ML-r2SCAN+rVV10 shifted to the HSE06 gap predicts that Ca2SiSe4 [Pnma] has a refractive index at 589 nm (along c) of 2.30.

ML-r²SCAN gives ReSi$_2$O$_{15}$As$_3$ [No. 2] a Poisson ratio of 0.167.

ML-r2SCAN + SOC predicts that Mn3Fe3W2O12 [P1] has a valence spin splitting coefficient α of 0.0774 eV Å.

ML-r2SCAN+U predicts that BiTa$_6$LaCa$_3$N$_6$O$_9$ [No. 164] (remark: probably metallic, and in good metals electrons carry most of the heat) has a minimum lattice thermal conductivity of 1.18 W/(m K).

ML-r²SCAN predicts that La3Ca2O7 [I4/mmm] has a reflectance (dip in reflectance) of 3.8 %.

ML-r²SCAN predicts that In$_2$AgF$_7$ [No. 6] has a hole density of states mass of 19.4 m_e.

ML-r2SCAN+rVV10 predicts that Pb$_7$H$_7$ClO$_2$ [No. 4] has an elastic constant (C11) of 36 GPa.

ML-HSE06 gives Ce$_6$CaTl$_2$Br$_{18}$ [No. 148] a predicted band gap with spin-orbit coupling of 3.23 eV.

ML-r²SCAN predicts that CsTaP2S7 [C2] (at 300 K) has a median free path (heat carriers) of 4.4 nm.

ML-r2SCAN+U+rVV10 predicts that Co(AsF6)2 [R-3] has a largest atomic moment of 2.70 μB.

ML-r²SCAN predicts that ordered Sn$_{0.25}$Ge$_{0.5}$Si$_{0.25}$ [No. 122] has a hole polaron binding of 0.247 meV.

ML-r²SCAN predicts that WMnNi2P4 [P-6m2] has a permittivity at 633 nm (ε2) of 21.1.

ML-r²SCAN gives GaAg$_6$ [No. 148] a permittivity at 633 nm (ε2) of 5.8.

ML-r²SCAN gives CuCo$_2$Ta [No. 139] a sunlight absorbed by an opaque piece of 43.8 %.

ML-r2SCAN+U shifted to the HSE06 gap gives MgNi2O3 [Immm] a birefringence at 589 nm of 0.0129.

ML-r²SCAN gives Sc$_2$CoO$_4$ [No. 227] a lead of parallel spins over the best other order of -7 meV per magnetic atom.